Machine-learning estimates, not calculations

Q: What does ML-HSE06 give for F on P's site next to a vacancy of Ga in zinc-blende GaP in F-43m (remark: shallow levels aren't counted)?
A: The transition level above valence band (+1/0) is 0.31 eV.

Task: estimate the surrogate HSE06 result for a nearest-neighbor Na_In–O_i pair in GaInO4Zn in P2/m (alloy in an ordered configuration) (remark: shallow levels aren't counted).
Answer: transition level above valence band (0/-1) 0.94 eV

Q: What does estimated HSE06 give for a nearest-neighbor Ti_C–H_i pair in diamond (C) (remark: shallow levels aren't counted)?
A: The transition level above valence band (0/-1) is 3.57 eV.

Q: What does ML-estimated HSE06 give for a nearest-neighbor Cl_O–F_O pair in fluorite CeO2 (remark: shallow levels aren't counted)?
A: The transition level above valence band (+4/+2) is 0.46 eV.

Task: estimate the ML-HSE06 result for Ba on In's site next to Mg on In's site in zinc-blende InP in F-43m (remark: shallow levels aren't counted).
Answer: transition level above valence band (0/-1) 0.48 eV

Task: estimate the ML-estimated HSE06 result for Bi on Si's site next to interstitial F in 4H-SiC in P63mc (remark: shallow levels aren't counted).
Answer: transition level above valence band (+2/0) 0.37 eV

Task: estimate the ML-estimated HSE06 result for Si on Y's site next to interstitial Be in cubic Y2O3 in Ia-3 (remark: shallow levels aren't counted).
Answer: transition level above valence band (-1/-2) 5.33 eV

Q: What does ML-estimated HSE06 give for a nearest-neighbor V_Se–K_i pair in 2H-Se2W (remark: shallow levels aren't counted)?
A: The transition level above valence band (+1/0) is 0.7 eV.

Q: What does surrogate HSE06 give for a nearest-neighbor N_i–Ni_i pair in baddeleyite-type HfO2 (remark: shallow levels aren't counted)?
A: The transition level above valence band (+4/+3) is 1.32 eV.

Q: What does ML-predicted HSE06 give for a nearest-neighbor Fe_Ge–V_Si pair in zinc-blende Si0.5Ge0.5 in F-43m (alloy in an ordered configuration) (remark: shallow levels aren't counted)?
A: The transition level above valence band (0/-1) is 0.41 eV.

Q: What does ML-predicted HSE06 give for the complex formed by a Cu substitutional on B and a Sn substitutional on B in hexagonal BN (remark: shallow levels aren't counted)?
A: The transition level above valence band (-1/-3) is 4.92 eV.

Task: estimate the ML-HSE06 result for a nearest-neighbor Ba_Ge–Te_Ge pair in diamond-cubic Ge in Fd-3m (remark: shallow levels aren't counted).
Answer: transition level above valence band (+1/0) 0.25 eV